Estimates, from a fitted model

Columns: ML-estimated band gap [electron volts]; ML-estimated bulk modulus [GPa]
monoclinic PAg<sub>2</sub>Se<sub>3</sub>F [C2/c] | 2.32 26.9
Cu<sub>3</sub>PSeO<sub>3</sub> | 2.13 78
potassium magnesium phosphide (KMg<sub>4</sub>P<sub>3</sub>) | 1.87 38.9
CsSc<sub>0.9</sub>Fe<sub>0.1</sub>Te<sub>3</sub>O<sub>8</sub> | 2.92 38.8
bismuth tungsten oxide (Bi<sub>2</sub>W<sub>6</sub>O<sub>21</sub>) | 2.78 79
V2Se2O7 | 2.11 56
manganese titanium oxide (Mn<sub>0.4</sub>Ti<sub>0.6</sub>O<sub>2</sub>) | 1.84 182
orthorhombic strontium bismuth sulfide (SrBiS<sub>3</sub>) [P2<sub>1</sub>2<sub>1</sub>2<sub>1</sub>] | 1.25 42.5
SrRu0.75Sn0.25O3 | 0.62 167
Ce<sub>3</sub>Si<sub>2</sub>Se<sub>8</sub>F | 1.97 54
K₀.₉₄Na₀.₀₆PrSe₂ | 2.84 35.5
KNbOBr<sub>4</sub> | 2.28 13.2
VNa(IO<sub>4</sub>)<sub>2</sub> | 2.50 34.5
CsGdCd<sub>0.9</sub>Zn<sub>0.1</sub>Se<sub>3</sub> | 2.80 26.0
Na2Cd(SeO3)2 | 4.70 45.8
Ca3ErRhSe6 | 1.25 60
Bi<sub>0.8</sub>Sb<sub>1.2</sub>Se<sub>3</sub> | 0.91 34.7
lithium manganese tin oxide (LiMn<sub>0.34</sub>Sn<sub>1.66</sub>O<sub>4</sub>) | 2.88 134
Ba<sub>2</sub>CaB<sub>3</sub>N<sub>5</sub> | 3.33 78
YTi₂KO₆ | 3.31 162
bismuth strontium oxide (Bi<sub>2</sub>SrO<sub>4</sub>) | 3.06 26.5
Li<sub>2</sub>Ti<sub>0.8</sub>Sn<sub>0.2</sub>SiO<sub>5</sub> | 4.49 96
Bi<sub>3</sub>AsO<sub>7</sub> | 3.04 71
CuO3 | 1.74 29.9
Sr<sub>2</sub>Tl<sub>3</sub>Ir<sub>3</sub>Se<sub>7</sub>S | 0.81 48.3
tetragonal magnesium scandium arsenide (Mg<sub>2.85</sub>Sc<sub>0.15</sub>As<sub>2</sub>) [I4<sub>1</sub>/acd] | 1.80 55
YAsTe | 0.64 73
ZnP<sub>0.9</sub>F<sub>0.1</sub>Se<sub>3</sub> | 2.36 32.5
Sr<sub>2</sub>Cu(ClS)<sub>2</sub> | 1.71 47.3